ML-HSE06 + SOC gives In0.125Ga0.875As/GaP0.6875Sb0.3125 on InP(110) an estimated band gap Eg of GaP₀.₆₈₇₅Sb₀.₃₁₂₅ of 0.8 eV.